Machine-learning estimates, not calculations

the Si-terminated W₅Si₃(110)–Ru(0001) interface was studied in ML-estimated r2SCAN+rVV10 (remark: this method has passed no lab check, and failed one on pairs that react), where its interfacial cleavage energy equals 4.44 J/m^2.

SrTl(111) [Pm3̄m] on a BiOI(001) [P4/nmm] substrate was studied in ML-estimated r2SCAN+rVV10 (remark: this method failed a lab check: work of separation), where its work of separation (WoS) equals 0.73 J/m^2.

Pt₂Si(112) [I4/mmm] on a Nb₃Si₂(100) [P4/mbm] substrate was studied in ML-estimated r2SCAN+rVV10, where its work of separation (WoS) equals 3.63 J/m^2.

Within ML-estimated r2SCAN+rVV10, CaO(100) [Fm3̄m] on a SrZnF₄(101) [I4₁/a] substrate is found to have a work of separation (WoS) of 1.01 J/m^2.

Within ML-estimated r2SCAN+rVV10, TaN(101̄0) [P6̄m2] on a Nb₂AlC(0001) [P6₃/mmc] substrate is found to have a work of separation (WoS) of 4.1 J/m^2.

Within ML-estimated r2SCAN+rVV10, Im-3m Nb(100) on Pnma Ca3SiO(100) (remark: this method failed a lab check: work of separation) is found to have a work of separation (WoS) of 1.38 J/m^2.

Within ML-estimated r2SCAN+rVV10, P6/mmm LaZn5(11-21) on P63/mmc Be(0001) is found to have a work of separation (WoS) of 2.33 J/m^2.

the LiTaO₃(112̄0)–Na(110) interface was studied in ML-estimated r2SCAN+rVV10 (remark: this method failed a lab check: a work of adhesion's change between two substrates), where its interfacial cleavage energy equals 0.99 J/m^2.

Within ML-estimated r2SCAN+rVV10, P4/mmm TiAl(001) on Fm-3m Li3Sb(100) (remark: this method failed a lab check: work of separation) is found to have a work of separation (WoS) of 1.91 J/m^2.

P63/mcm Hf5Ge3(10-10) on Fm-3m Au(100) was studied in ML-estimated r2SCAN+rVV10, where its work of separation (WoS) equals 3.79 J/m^2.

Within ML-estimated r2SCAN+rVV10, the KCl(001)–Ca(111) interface (remark: this method failed a lab check: a work of adhesion's change between two substrates) is found to have an interfacial cleavage energy of 0.22 J/m^2.

ZrN(100) [Fm3̄m] on a PtSn₂(110) [Fm3̄m] substrate was studied in ML-estimated r2SCAN+rVV10, where its work of separation (WoS) equals 1.58 J/m^2.

Within ML-estimated r2SCAN+rVV10, Ti(0001) [P6₃/mmc] on a Pt₂Te₃(0001) [R3̄m] substrate is found to have a work of separation (WoS) of 2.24 J/m^2.

P63/mmc Ru(10-11) on P-3m1 Ta2C(0001) was studied in ML-estimated r2SCAN+rVV10, where its work of separation (WoS) equals 6.18 J/m^2.

YZn(110) [Pm3̄m] on a BaAg₅(112̄1) [P6/mmm] substrate was studied in ML-estimated r2SCAN+rVV10, where its work of separation (WoS) equals 1.85 J/m^2.

Ni₃C(101̄4) [R3̄c] on a ZrRu(100) [Pm3̄m] substrate was studied in ML-estimated r2SCAN+rVV10, where its work of separation (WoS) equals 4.9 J/m^2.